ML estimates for materials that may not exist:

ML-r2SCAN+rVV10 run on R-3m RbErO2(10-14) on P213 CoSi(100) finished: shortest distance across = 1.78 Å
ML-r²SCAN run on Y6C2NO3 (space group C2/m, no. 12) finished: interband ε2 (5 eV) = 3.64
ML-r²SCAN run on SrPd2ZnSb (space group P4/nmm) finished: width of hyperbolic range = 0.000 eV
ML-r²SCAN run on La3Mg2Ag3In (space group Amm2, no. 38) finished: Debye temperature = 191 K
ML-r2SCAN+rVV10 run on Cs2Rb2ZnP2 (space group R-3m, no. 166), absolute temperature 300 K finished: heat capacity weighted anharmonic linewidth percent of frequency = 4.77
ML-r²SCAN run on Be4Ge4SbAs4P3 (space group I2_12_12_1, no. 24), absolute temperature 300 K finished: isochoric heat capacity = 1.79 MJ/(m³ K)
ML-r²SCAN run on HfMnSe (space group Immm, no. 71) finished: bulk over shear modulus = 1.62
ML-r2SCAN+rVV10 run on Pa3B2C3 (space group Cmmm, no. 65) finished: states at Fermi level = 0.461 per eV per atom
ML-r²SCAN run on CaBAuCu (space group F-43m, no. 216) finished: unscreened plasma energy of free electrons = 4.95 eV
ML-r²SCAN run on Tm4S3 (space group Pm-3m) finished: zero point energy = 31.6 meV/atom
ML-r2SCAN+rVV10 run on Fm-3m NaCl(110) on top of P2_1/c La2SiO5(010) finished: interface dipole = -0.01 eV
ML-r²SCAN run on BaRuPdGe2 (space group I-4m2, no. 119) finished: absorption of a small sphere in water (700 to 1350 nm) = 6.17 μm²/μm³
ML-HSE run on MgCoSnF6 (space group P312, no. 149) finished: reflectance below the gap = 0.0521
ML-r²SCAN run on NbZn2Co3Pt4Au (space group P6/mmm, no. 191) finished: mean interband ε2 from 800 to 2500 nm = 46.6
ML-r²SCAN run on BeCo6Ga (space group P4mm, no. 99) finished: permittivity at 633 nm (ε2) = 20.2
ML-r²SCAN run on YAl7 (space group Fm-3m, no. 225) finished: cohesive energy = 3.79 eV/atom
ML-r²SCAN run on Ba2Pd4GeSb3 (space group P-4m2, no. 115) finished: reflectance (450 nm) = 26.6 %
ML-HSE run on Se (space group P3121), Se vacancy (remark: further charges may be stable) finished: transition level below conduction band (0/-1) = 0.70 eV
ML-r²SCAN run on MgSnSi (space group Cmcm, no. 63) finished: rms Fermi velocity = 10.2 ×10⁵ m/s
ML-r²SCAN run on Ti2As3 (space group P21/m) finished: reflectance (dip in reflectance) = 46.1 %
ML-r²SCAN run on Co2Pt2O7 (space group Fd-3m, no. 227) finished: mean field temperature = 307 K
ML-r²SCAN run on Ba7SrTc4As9Rh7 (space group P31m) finished: colour CIELAB (L*) = 71.3
ML-r²SCAN run on Al3Si4Ni4Pd3Rh6 (space group P31m, no. 157) finished: permittivity at 633 nm (ε2) = 18.9
ML-r²SCAN run on LaCuGe2 (space group P21/m) finished: least unscreened plasma energy over polarisations = 2.15 eV